# Estimates from a network trained on simulations for possibly hypothetical materials (not calculations)

According to ML-r2SCAN+rVV10 with HSE06 band edges, the Co (0001)–HfSiO4 (101) interface has a Schottky barrier Φn of 3.7 eV.
According to ML-r2SCAN+rVV10 with HSE06 band edges, the CuZn (110)–corundum-type In2O3 (0001) interface has a Schottky barrier Φn of -0.3 eV.
According to ML-r2SCAN+rVV10 with HSE06 band edges, the K (110)–tetragonal zirconia-type HfO2 (101) interface has a Schottky barrier Φn of 0.8 eV.
At the ML-r2SCAN+rVV10 with HSE06 band edges level, the Co (0001)–CaF2 (111) interface shows a Schottky barrier Φn of 3.8 eV.
According to ML-r2SCAN+rVV10 with HSE06 band edges, Sn(100) on Zr-ended CaZrO3(010) (orthorhombic perovskite structure) has a Schottky barrier Φn of 2.0 eV.
At the ML-r2SCAN+rVV10 with HSE06 band edges level, W(110) on KMgF3(110) (cubic perovskite structure) shows a Schottky barrier Φn of 3.2 eV.
According to ML-r2SCAN+rVV10 with HSE06 band edges, the Nb (110)–MgWO4 (010) interface has a Schottky barrier Φn of 0.5 eV.
According to ML-r2SCAN+rVV10 with HSE06 band edges, the Hf (0001)–SnO2 (100) interface has a Schottky barrier Φn of -0.4 eV.
At the ML-r2SCAN+rVV10 with HSE06 band edges level, the Pd (111)–WO3 (010) interface shows a Schottky barrier Φn of 0.1 eV.
According to ML-r2SCAN+rVV10 with HSE06 band edges, the Rh (001)–LaPO4 (010) interface has a Schottky barrier Φn of 4.0 eV.
At the ML-r2SCAN+rVV10 with HSE06 band edges level, the Cu (111)–YOF (0001) interface shows a Schottky barrier Φn of 3.3 eV.
At the ML-r2SCAN+rVV10 with HSE06 band edges level, the Re (0001)–SrF2 (111) interface shows a Schottky barrier Φn of 3.4 eV.